Properties predicted by machine learning for known or invented materials.

Formula; Functional; Result
In0.5Ga0.5As/In0.6875Ga0.3125As0.5P0.5 heterojunction, (110) orientation, at the in-plane lattice constant of In0.96Ga0.04P; ML-HSE06 + SOC; predicted energy gap of In0.6875Ga0.3125As0.5P0.5 0.98 eV
In0.6875Ga0.3125As/GaAs0.875Sb0.125 on AlAs0.75Sb0.25(001); ML-HSE06 + SOC; predicted energy gap of GaAs0.875Sb0.125 0.78 eV
Si0.8125Ge0.1875/Sn heterojunction, (001) orientation, at the in-plane lattice constant of GaAs; ML-HSE06 + SOC; predicted energy gap of Sn 0.361 eV
Si0.03125Ge0.96875/Si0.5625Ge0.4375 heterojunction, (001) orientation, at the in-plane lattice constant of Ge; ML-HSE06 + SOC; predicted energy gap of Si0.5625Ge0.4375 0.622 eV
In0.375Al0.25Ga0.375As0.1875Sb0.8125/CdSe heterojunction, (001) orientation, at the in-plane lattice constant of InAs; ML-HSE06 + SOC; predicted energy gap of CdSe 1.34 eV
In0.25Ga0.75As0.25P0.75/In0.0625Al0.625Ga0.3125As heterojunction, (001) orientation, at the in-plane lattice constant of GaAs; ML-HSE06 + SOC; predicted energy gap of In0.0625Al0.625Ga0.3125As 1.92 eV
Zn0.1875Mg0.8125S/GaAs on GaP(001); ML-HSE06 + SOC; predicted energy gap of GaAs 1.40 eV
In0.3125Ga0.6875As/Zn0.625Cd0.375S heterojunction, (001) orientation, at the in-plane lattice constant of Zn0.3125Mg0.6875S; ML-HSE06 + SOC; predicted energy gap of Zn0.625Cd0.375S 2.74 eV